Calculated results with some random noise added

We ran approximate HSE06 on the first-neighbour pair formed by C on the O sublattice and substitutional S on the O site in α-quartz SiO2 (remark: the host may rearrange around C_O–S_O(+2)) and found that its binding energy for C_O(+2) + S_O(0) → C_O–S_O(+2) is 1.88 eV. When the nearest-neighbour configuration of Ca on the Zr sublattice and La occupying one Zr site in monoclinic ZrO2 in P21/c is calculated with approximate HSE06 (remark: the host may rearrange around Ca_Zr–La_Zr(+2); the host may rearrange around Ca_Zr(0); the host may rearrange around La_Zr(+2)), the reaction energy gain for Ca_Zr(0) + La_Zr(+2) → Ca_Zr–La_Zr(+2) is 1.26 eV. We ran approximate HSE06 on a complex of Al on the Si sublattice and the H interstitial at nearest-neighbour separation in HfSiO4 in I41/amd and found that its binding energy (Fermi level at the valence band's top) is 0.15 eV. We ran approximate HSE06 on a Zr_Hf substitution beside Al on the Hf site in polar orthorhombic HfO2 (remark: the host may rearrange around Al_Hf–Zr_Hf(+2); the host may rearrange around Al_Hf(+1)) and found that its binding energy with the Fermi level at the host's own trapped hole's level is 0.18 eV. We ran approximate HSE06 on Sn at a Ga site next to a missing O atom in β-Ga2O3 and found that its binding energy (positive if they attract) (between neutral defects) is 0.3 eV. We ran approximate HSE06 on one C atom in place of a host N atom immediately neighbouring one Si atom in place of a host Ga atom in wurtzite GaN and found that its binding energy (positive if they attract) (Fermi level at mid-gap) is 0.69 eV. We ran approximate HSE06 on a vacant W site beside Ta replacing a W atom in tungstenite (WS2) in P63/mmc and found that its binding energy in the neutral charge state is 0.14 eV. We ran approximate HSE06 on the Be-on-B substitution as a nearest neighbour of a vacancy on the B sublattice in zinc-blende BAs and found that its energy lowering upon pairing, Be_B(-1) + v_B(-2) → Be_B–v_B(-3) is -0.74 eV. When a Si_Al substitution beside gallium replacing an aluminum atom in wurtzite AlN in P63mc is calculated with approximate HSE06, the binding energy evaluated at the valence band's top is 0.12 eV. When the O vacancy beside substitutional N on the O sublattice in rhombohedral LaAlO3 is calculated with approximate HSE06 (remark: N_O–v_O(+6) may not be converged), the binding energy (positive if they attract) (N_O(+4) + v_O(+2) → N_O–v_O(+6)) is -0.97 eV. We ran approximate HSE06 on a complex of nitrogen replacing an oxygen atom and a W_Hf substitution in HfZrO4 in Pc (an ordered alloy) (remark: the host may rearrange around N_O–W_Hf(+7); N_O–W_Hf(+7) may not be converged; the host may rearrange around N_O(+5); N_O(+5) may not be converged; a level of N_O–W_Hf may be missing) and found that its binding energy (positive if they attract) (N_O(+5) + W_Hf(+2) → N_O–W_Hf(+7)) is -1.46 eV. We ran approximate HSE06 on the Au_Si-P_Si pair in diamond cubic Si and found that its binding energy (positive if they attract) (Fermi level at the conduction band's bottom) is 1.73 eV.